formula, symmetry, method, remark, predicted bandgap [eV]
MnCu₂O₄, "Fd3̄m, #227", ML-r2SCAN, -, 0.00
Er₄ZrSn₂Ge₆Sb₃Os₄, "Cmm2, #35", ML-r2SCAN, 4f levels left out, 0.00
Ba₃₂AlZn₃₂Ge₇, "I4/mmm, #139", ML-r2SCAN, -, 0.00
KTlCl₄, "Pnma, #62", ML-r2SCAN+rVV10, -, 2.72
V₄WC₄N, "Cmcm, #63", ML-r2SCAN, -, 0.00
Rb₆MgS₄, "P6₃mc, #186", ML-r2SCAN+rVV10, -, 2.34
TaZn₃Co₃Ru, "I4/mmm, #139", ML-r2SCAN, -, 0.00
Na₃OF, "P2₁/c, #14", ML-r2SCAN, -, 2.48